Approximate values: calculated results with some random noise added.

[approximate HSE06] The valence band offset Ev(Ge) − Ev(Si0.25Ge0.75) for the interface of Ge on Si0.25Ge0.75(001) (remark: the alloy is an ordered stand-in) is about 0.32 eV.
When the (C_O–F_i) defect complex in bixbyite indium sesquioxide (Ia-3, #206) (remark: C_O–F_i(+2) can rearrange into a lower defect; F_i can rearrange into a lower defect) is treated with approximate HSE06, the association energy for neutral pair from neutral constituents (isolated defects minus complex) is 2.3 eV.
The table lists the approximate HSE06 E_mig within the (1 0 0) plane for As_i migration in monoclinic zirconium oxide (charge state -1) as 1.40 eV.
At the approximate HSE06 level, the association energy for neutral pair from neutral constituents (isolated defects minus complex) for the (Be_C–H_i) defect complex in diamond (carbon) is about 4.36 eV.
The entry for K_i migration in ordered zinc-blende SiGe (charge state +1) records the approximate HSE06 ΔEm for 3D migration as 1.63 eV.
